The (10-11) facet of ThCuRh [P-62m, No. 189] was studied in ML-r2SCAN meta-GGA, where its work function Φ equals 3.26 eV. the Co<sub>2</sub>Si/Si(110) interface, with segregated Au was studied in ML-r2SCAN with HSE06 band edges (remark: this method failed a lab check), where its Schottky barrier Φ<sub>n</sub> equals 0.58 eV. Within ML-r2SCAN meta-GGA, CsZr<sub>3</sub>ON<sub>3</sub> [Pmn2<sub>1</sub>, No. 31] is found to have a plasma energy ħω_p of 2.95 eV. Within ML-HSE06 with spin-orbit coupling where it matters, over all directions, MgAl2SnP4 [I-42m] is found to have an electron effective mass of 0.43 mₑ. glassy Si<sub>0.64</sub>Te<sub>0.36</sub> was studied in ML-r2SCAN with HSE06's shift (remark: a learned potential made the glass; this method failed a lab check), where its predicted Tauc optical gap equals 1.03 eV. Within ML-r2SCAN meta-GGA, a solid solution of palladium in molybdenum at a temperature of 650 K is found to have a grain-boundary segregation free energy ΔG<sub>seg</sub> of -1.16 eV. Ba<sub>0.5</sub>Sr<sub>0.5</sub>Hf<sub>0.75</sub>Ti<sub>0.25</sub>O<sub>3</sub>/BaTi<sub>0.75</sub>Hf<sub>0.25</sub>O<sub>3</sub> on a (001) Y<sub>0.5</sub>Bi<sub>0.5</sub>ScO<sub>3</sub> substrate was studied in an ML model of a dielectric-dependent hybrid + SOC (remark: this method failed a lab check), where its conduction band offset ΔE<sub>c</sub> (positive if lower in Ba<sub>0.5</sub>Sr<sub>0.5</sub>Hf<sub>0.75</sub>Ti<sub>0.25</sub>O<sub>3</sub>) equals -0.91 eV. Within ML-r2SCAN meta-GGA, CsTaO<sub>3</sub> [P2<sub>1</sub>/c, No. 14] is found to have an E<sub>form</sub> of -2.85 eV/atom. monolayer WS<sub>2</sub>/NbN(100) was studied in ML-r2SCAN+rVV10, where its energy per unit area to separate the interface into unrelaxed slabs equals 1.01 J m⁻². Rh6Cd6Sn12Sb23H [P1] was studied in ML-HSEsol, where its E<sub>form</sub> equals -0.17 eV/atom. Within ML-r2SCAN meta-GGA, Fe<sub>8</sub>Co<sub>2</sub>Cu [C2/m, No. 12] is found to have an elastic shear modulus of 81 GPa. CaMg<sub>14</sub>Ti [P-6m2, No. 187] was studied in ML-r2SCAN meta-GGA, where its plasma energy ħω_p equals 3.52 eV. The (111) facet of Pt<sub>13</sub>Sn<sub>3</sub> [Amm2, No. 38] was studied in ML-RPBE, where its RPBE adsorption energy of OH equals 0.59 eV. amorphous Sb13Se22S65 was studied in ML-r2SCAN+D3 (remark: a learned potential made the glass), where its formation energy equals 0.02 eV/atom. Within ML-r2SCAN meta-GGA, Hg6Ge2O7 [C2/m] is found to have an electron effective mass of 0.44 mₑ. Ta<sub>4</sub>ZnS [P4/mcc, No. 124] was studied in ML-r2SCAN, quasi-harmonic to first order, where its direction-averaged linear expansion coefficient α<sub>L</sub>(300 K) computed with the r2SCAN functional equals 7.3 ppm/°C. Within ML-r2SCAN+rVV10, P6<sub>3</sub>/mmc NiAs(10-11) with a P6<sub>3</sub>/mmc CrSb(0001) overlayer (remark: this method failed a lab check) is found to have a work of separation (WoS) of 2.73 J m⁻². CaYO(BO<sub>3</sub>) [Pnma, No. 62] was studied in ML-r2SCAN meta-GGA, where its ε<sub>∞</sub> (r2SCAN) equals 3.11. Within ML-r2SCAN with HSE06 band edges, a B<sub>O</sub> center in Ga<sub>10</sub>O<sub>14</sub>S [C2/m, No. 12] (in the growth limit that most favours this defect) (remark: further charges may be stable) is found to have a defect formation energy E^f for a mid-gap Fermi level of 3.48 eV. Within ML-r2SCAN+rVV10 with HSE06 band edges, an Ag<sub>Si</sub> center in Ag<sub>2</sub>SiTe<sub>2</sub>S [Cmc2<sub>1</sub>, No. 36] (remark: further charges may be stable) is found to have a (0/-1) defect level above the top of the valence band of 0.30 eV. ZnS0.125Se0.875/Al0.5Ga0.5As on GaAs0.6875Sb0.3125(001) was studied in ML-HSE06 + SOC (remark: this method failed a lab check), where its valence band offset ΔE<sub>v</sub> (positive if lower in Al<sub>0.5</sub>Ga<sub>0.5</sub>As) equals -0.70 eV. Within ML-r2SCAN with hybrid band edges, an a-Ho<sub>0.8</sub>Ta<sub>0.2</sub>O<sub>1.7</sub>/monolayer MoS<sub>2</sub> gate stack (remark: a learned potential made the glass; this method failed a lab check; 4f levels left out) is found to have a conduction band offset ΔE<sub>c</sub> (positive if lower in MoS<sub>2</sub>) of 3.17 eV. Within ML-r2SCAN+rVV10, LaY<sub>3</sub>Ni<sub>4</sub>Bi<sub>4</sub> [F-43m, No. 216] is found to have a predicted band-gap energy of 0.34 eV. GeBiPSe4S2 [Cmc21] was studied in ML-HSE06 hybrid DFT, where its predicted band-gap energy equals 1.94 eV. Al<sub>3</sub>Sc(111) on a Sn-ended SrSnO<sub>3</sub>(010) substrate was studied in ML-r2SCAN+rVV10 (remark: this method failed a lab check), where its interfacial cleavage energy equals 2.44 J m⁻². A v<sub>O</sub> center in NaAg<sub>7</sub>Al<sub>8</sub>O<sub>16</sub> [P1, No. 1] was studied in ML-DD-RSH-CAM (remark: further charges may be stable), where its (+1/0) defect level above the top of the valence band equals 2.22 eV. Within ML-r2SCAN+rVV10, the (011) facet of La<sub>2</sub>MgMnO<sub>6</sub> [P2<sub>1</sub>/c, No. 14] is found to have a surface energy γ of 1.77 J m⁻². Within ML-r2SCAN meta-GGA, the ZrC/GaAs(110) interface is found to have an interface energy of 0.34 J m⁻². The (10-10) surface of CaAu3Co2 [P6/mmm] was studied in ML-RPBE, where its DFT-RPBE adsorption energy E<sub>ads</sub> of S equals -1.66 eV. Within ML-r2SCAN meta-GGA, LuSe4 [P21/c] is found to have an electronic part of the relative permittivity (ε<sub>el</sub>) of 8.8. Within ML-r2SCAN+rVV10, triclinic UH23C17NO10 [#2] is found to have a K<sub>0</sub> of 17.3 GPa. Within ML-r2SCAN and r2SCAN+rVV10, Hg<sub>2</sub>MgS<sub>3</sub> [Cmc2<sub>1</sub>, No. 36] is found to have a static k value of 13.1.